ML estimates for materials that may not exist (not first-principles results).

| compound | space group | system | theory | remark | result |
|---|---|---|---|---|---|
| Pd$_5$Ga | Cmmm | (131) facet | ML-BEEF-vdW, on RPBE's structures | - | adsorption energy of CO by BEEF-vdW -1.6 eV |
| amorphous SiO2/HfO2 with an oxide layer of 50% P and 50% Nb | - | - | ML-r2SCAN meta-GGA | a learned potential made the glass; this method failed a lab check; the HfO2 is largely crystalline | threshold shift -0.39 V |